# Machine-learning estimates for possibly hypothetical materials

Ag8AlCu3Zr2 in No. 15 | ML-r2SCAN meta-GGA | unscreened plasma energy (minimum over polarisation directions): 2.8 eV
AlMg2NaTe4 in No. 121, absolute temperature 300 K | ML-r2SCAN+rVV10 | κL: 2.4 W m-1 K-1
Nb2RhSi2 in No. 12 | ML-r2SCAN meta-GGA | highest plasma frequency ωp in any direction: 2.8 eV
AgAsSr in No. 187 | ML-r2SCAN meta-GGA | B: 52 GPa
amorphous Hf73Al20Zr7 oxide | ML-r2SCAN+rVV10 (remark: a learned potential made the glass) | average coordination number of the cations: 6.1
AsPSe3 in No. 1 | ML-r2SCAN with spin–orbit coupling | spin splitting of the valence band: 32.9 meV
Sc9Co3Pd8Rh4 in P21/c | ML-r2SCAN meta-GGA | reflectance at the dip minimum: 47 %
Mo4Nb2O9W6 in No. 191 | ML-r2SCAN meta-GGA | bulk-to-shear modulus ratio: 1.9
CsSnSr4Te4 in No. 50 | ML-r2SCAN meta-GGA | net spin moment: 0.00 μB per atom
CaO6TeTi in No. 163 | ML-r2SCAN with spin–orbit coupling | valence-band spin-splitting coefficient α: 0.000 eV Å
La5Sc6InS12 in Pmmn | ML-r2SCAN+rVV10 | Im ε_inter at ħω = 5 eV: 6.2
AcMgPtSn2 in No. 119 | ML-r2SCAN meta-GGA | heat of formation with spin-orbit effects included: -0.8 eV per atom